In0.125Al0.875P/GaAs0.3125P0.6875 heterostructure (substrate: AlP(001)) / ML-HSE06 + SOC (remark: this method failed a lab check) / hole barrier from the first layer into the second: -0.7 eV
In0.5Al0.0625Ga0.4375As0.75P0.25/GaAs0.5625Sb0.4375 heterostructure (substrate: Ge(110)) / ML-HSE06 + SOC (remark: this method failed a lab check) / hole barrier from the first layer into the second: -0.6 eV